Machine-learning estimates, not calculations

crystal  theory  remark  result
TiSi<sub>2</sub>(010) (Cmcm) on top of Au(100) (Fm-3m)  ML-estimated r2SCAN+rVV10  -  work of separation per unit area 3 J m⁻²
P-3m1 PdTe2(0001) on P42/mnm RuO2(110)  ML-estimated r2SCAN+rVV10  -  work of separation per unit area 0.9 J m⁻²
Pnma Mg2SiO4(101) on P63/mmc CuScO2(11-20)  ML-estimated r2SCAN+rVV10  -  work of separation per unit area 2.1 J m⁻²
NdCd(110) (Pm-3m) on top of CoSi<sub>2</sub>(111) (Fm-3m)  ML-estimated r2SCAN+rVV10  -  work of separation per unit area 2.8 J m⁻²
TaMoN(001) (P4/nmm) on top of DyH<sub>2</sub>(110) (Fm-3m)  ML-estimated r2SCAN+rVV10  -  work of separation per unit area 1.6 J m⁻²
ErSb(100) (Fm-3m) on top of NdGa<sub>2</sub>(10-11) (P6/mmm)  ML-estimated r2SCAN+rVV10  -  work of separation per unit area 1.4 J m⁻²
Sc<sub>5</sub>Ge<sub>3</sub>(10-11) (P6<sub>3</sub>/mcm) on top of TlBiTe<sub>2</sub>(0001) (R-3m)  ML-estimated r2SCAN+rVV10  this method failed a lab check: work of separation  work of separation per unit area 1.2 J m⁻²
CoGe(100) (C2/m) on top of PdCoO<sub>2</sub>(0001) (R-3m)  ML-estimated r2SCAN+rVV10  -  work of separation per unit area 4.3 J m⁻²
VN(100) (Fm-3m) on top of CdSnP<sub>2</sub>(100) (I-42d)  ML-estimated r2SCAN+rVV10  this method failed a lab check: work of separation  work of separation per unit area 0.7 J m⁻²
Cr(110) in contact with YTaO<sub>4</sub>(−111)  ML-estimated r2SCAN+rVV10  this method failed a lab check: a work of adhesion's change between two substrates  interface separation energy 1.7 J m⁻²
MgB<sub>2</sub>(10-10) (P6/mmm) on top of HfRu(110) (Pm-3m)  ML-estimated r2SCAN+rVV10  -  work of separation per unit area 4.5 J m⁻²
Ti(0001) in contact with TaN-terminated Ta<sub>2</sub>N(−12−11)  ML-estimated r2SCAN+rVV10  this method has passed no lab check, and failed one on pairs that react  interface separation energy 4.5 J m⁻²
La<sub>2</sub>O<sub>2</sub>S(0001) (P-3m1) on top of CaS(100) (Fm-3m)  ML-estimated r2SCAN+rVV10  -  work of separation per unit area 0.6 J m⁻²
ZrSi<sub>2</sub>(010) (Cmcm) on top of MgPd(110) (Pm-3m)  ML-estimated r2SCAN+rVV10  -  work of separation per unit area 3 J m⁻²
P4/nmm PbClF(001) on Pm-3m SrTiO3(100)  ML-estimated r2SCAN+rVV10  -  work of separation per unit area 0.6 J m⁻²
NiS(02-21) (R3m) on top of WN(10-12) (P-6m2)  ML-estimated r2SCAN+rVV10  -  work of separation per unit area 3.8 J m⁻²
Y<sub>2</sub>C<sub>3</sub>(100) (I-43d) on top of La<sub>2</sub>O<sub>2</sub>Se(01-11) (P-3m1)  ML-estimated r2SCAN+rVV10  this method failed a lab check: work of separation  work of separation per unit area 1 J m⁻²
Mo(110) (Im-3m) on top of Si<sub>2</sub>N<sub>2</sub>O(010) (Cmc2<sub>1</sub>)  ML-estimated r2SCAN+rVV10  this method failed a lab check: work of separation  work of separation per unit area 2.7 J m⁻²
Al(100) (Fm-3m) on top of BaBr<sub>2</sub>(100) (Pnma)  ML-estimated r2SCAN+rVV10  this method failed a lab check: work of separation  work of separation per unit area 0.3 J m⁻²
ErMg(100) (Pm-3m) on top of BN(110) (F-43m)  ML-estimated r2SCAN+rVV10  this method failed a lab check: work of separation  work of separation per unit area 2.4 J m⁻²
Ni<sub>3</sub>Ge(110) (Pm-3m) on top of Bi<sub>4</sub>Si<sub>3</sub>O<sub>12</sub>(110) (I-43d)  ML-estimated r2SCAN+rVV10  this method failed a lab check: work of separation  work of separation per unit area 1.5 J m⁻²
NbN(10-11) (P-6m2) on top of CuAu(001) (P4/mmm)  ML-estimated r2SCAN+rVV10  -  work of separation per unit area 3.3 J m⁻²
P-3m1 Er2O2Se(0001) on Fm-3m KBr(100)  ML-estimated r2SCAN+rVV10  -  work of separation per unit area 0.3 J m⁻²
Cu(110) (Fm-3m) on top of CaAgAs(0001) (P-62m)  ML-estimated r2SCAN+rVV10  this method failed a lab check: work of separation  work of separation per unit area 1.2 J m⁻²
AuSn(10-11) (P6<sub>3</sub>/mmc) on top of AuSn<sub>4</sub>(110) (Ccce)  ML-estimated r2SCAN+rVV10  -  work of separation per unit area 1.2 J m⁻²
ZnF<sub>2</sub>(100) (P4<sub>2</sub>/mnm) on top of AgInTe<sub>2</sub>(110) (I-42d)  ML-estimated r2SCAN+rVV10  -  work of separation per unit area 0.5 J m⁻²
I-42d CuGaSe2(110) on Pnma GdGaO3(100)  ML-estimated r2SCAN+rVV10  -  work of separation per unit area 1.2 J m⁻²
Cu<sub>2</sub>SnTe<sub>3</sub>(101) (Imm2) on top of PbSe(111) (Fm-3m)  ML-estimated r2SCAN+rVV10  this method failed a lab check: work of separation  work of separation per unit area 0.4 J m⁻²
Lu(0001) (P6<sub>3</sub>/mmc) on top of Cu<sub>2</sub>SnTe<sub>3</sub>(010) (Imm2)  ML-estimated r2SCAN+rVV10  -  work of separation per unit area 2.2 J m⁻²
NbAs(001) (I4<sub>1</sub>md) on top of TiSi<sub>2</sub>(010) (Fddd)  ML-estimated r2SCAN+rVV10  -  work of separation per unit area 3.7 J m⁻²
CoAl(110) in contact with Li<sub>2</sub>O(110)  ML-estimated r2SCAN+rVV10  this method failed a lab check: a work of adhesion's change between two substrates  interface separation energy 1.3 J m⁻²
Pm-3m MgPd(111) on Fm-3m K2PdCl6(111)  ML-estimated r2SCAN+rVV10  this method failed a lab check: work of separation  work of separation per unit area 1.6 J m⁻²